La7BiAuTa7O32 (No. 1) / ML-DFT-r2SCAN / CBM effective mass: 2.27 m₀
Ti3Cu4Ni2O12 (Imma) / ML-r2SCAN, without spin-orbit coupling, over all directions / CBM effective mass: 2.68 m₀
K3LiU2Se6 (C2/m) / ML-r2SCAN+rVV10 / CBM effective mass: 9.1 m₀
ordered Sr2SiBr1.75Cl0.25O3 (No. 62) / ML-DFT-r2SCAN / CBM effective mass: 0.42 m₀
Si18H12F4GeBr2O6 (No. 2) / ML-r2SCAN+rVV10 / CBM effective mass: 2.27 m₀
C9H13VO4 (No. 9) / ML-r2SCAN+rVV10 / CBM effective mass: 19.0 m₀
Lu4Al2B2O11F2 (No. 2) / ML-DFT-r2SCAN / CBM effective mass: 0.61 m₀
TiNi2Mo3O13 (No. 5) / ML-r2SCAN+U / CBM effective mass: 5.7 m₀
LaHf2O4 (No. 15) / ML-r2SCAN+U / CBM effective mass: 1.64 m₀
RbLaSi2Te2O12 (No. 5) / ML-r2SCAN+rVV10 / CBM effective mass: 0.68 m₀
U2MnTe2PdO16 (No. 2) / ML-r2SCAN+rVV10 / CBM effective mass: 4.9 m₀
Sr6Mg9Se10S5 (No. 14) / ML-HSE06 with spin-orbit coupling where it matters, over all directions / CBM effective mass: 0.44 m₀